# Machine-learning estimates

VGaSe₃ in No. 18 by ML-HSE06 -> predicted energy band gap 1.27 eV
Sc₄Se₅ in No. 139 by ML-HSE06 -> predicted energy band gap 0.00 eV
BeHgS₂ in No. 8 by ML-HSE06 -> predicted energy band gap 2.17 eV
NiLaIO₆ in No. 149 by ML-HSE06 -> predicted energy band gap 3.98 eV